orthorhombic HgCd₃Se₄ in Pmn2₁, No. 31 by ML-r²SCAN+rVV10 and r²SCAN => hole-polaron binding energy E_b 22.5 meV
triclinic Ba₂Se₃O in P1, No. 1 by ML-r²SCAN+rVV10 and r²SCAN => hole-polaron binding energy E_b 68 meV
Sm2SiO5 in Pnma by ML-DFT (r2SCAN) => hole-polaron binding energy E_b 326 meV
orthorhombic BaSe in Cmcm, No. 63 by ML-r²SCAN+rVV10 and r²SCAN => hole-polaron binding energy E_b 56 meV
Cd10GeTe6Se6 in P21/c by ML-r²SCAN+rVV10 and r²SCAN => hole-polaron binding energy E_b 20.1 meV
monoclinic ZnHfNb₂O₈ in P2, No. 3 by ML-DFT (r2SCAN) => hole-polaron binding energy E_b 311 meV
tetragonal K₆SCl₄ in P4/mnc, No. 128 by ML-r²SCAN+rVV10 and r²SCAN => hole-polaron binding energy E_b 222 meV
triclinic Rb₂YMg₂AlW₄O₁₈ in P-1, No. 2 by ML-DFT (r2SCAN) => hole-polaron binding energy E_b 427 meV